Estimates for ideal, clean interfaces

| formula | functional | remark | work of separation [J/m²] |
|---|---|---|---|
| Nb2Se3(10-1) [P21/m]/MgRh2O4(110) [Fd-3m] interface | surrogate r2SCAN+rVV10 | this method failed a lab check: work of separation | 1.42 |
| Fd-3m YPt2(100) on Cmcm ZrGe2(010) | surrogate r2SCAN+rVV10 | - | 3.34 |
| Bi2Ru2O7(111) [Fd-3m]/Y4C5(010) [Pbam] interface | surrogate r2SCAN+rVV10 | - | 3.66 |
| Fm-3m Mg2Sn(110) on P42/mnm SnO2(110) | surrogate r2SCAN+rVV10 | - | 2.03 |